Estimates from a network trained on simulations (not first-principles results):

ML-r2SCAN with hybrid band edges run on a-Sb0.9Ti0.1O2.45 gate dielectric on MoS2 monolayer (remark: a learned potential made the glass; this method failed a lab check) finished: electron barrier = -0.9 eV
ML-r2SCAN with hybrid band edges run on a-AlScO3 gate dielectric on Ge (remark: a learned potential made the glass; this method failed a lab check) finished: electron barrier = 2.9 eV
ML-r2SCAN with hybrid band edges run on a-Nd0.8Si0.2O0.36N0.83 gate dielectric on 4H-SiC (remark: a learned potential made the glass; this method failed a lab check; 4f levels left out) finished: electron barrier = -0.3 eV
ML-r2SCAN with hybrid band edges run on a-Nb2Sr2O7 gate dielectric on WSe2 monolayer (remark: a learned potential made the glass; this method failed a lab check) finished: electron barrier = 1.8 eV
ML-r2SCAN with hybrid band edges run on amorphous Ti0.7Y0.3O1.85 on monolayer MoSe2 (remark: a learned potential made the glass; this method failed a lab check) finished: electron barrier = 0.8 eV
ML-r2SCAN with hybrid band edges run on a-In0.7Si0.3O1.65 gate dielectric on 4H-SiC (remark: a learned potential made the glass; this method failed a lab check) finished: electron barrier = -1.5 eV
ML-r2SCAN with hybrid band edges run on a-Nb0.9Zr0.1O2.45 gate dielectric on GaN (remark: a learned potential made the glass; this method failed a lab check) finished: electron barrier = 0.8 eV
ML-r2SCAN with hybrid band edges run on a-Hf0.8Sc0.2O1.9 gate dielectric on WSe2 monolayer (remark: a learned potential made the glass; this method failed a lab check) finished: electron barrier = 1.6 eV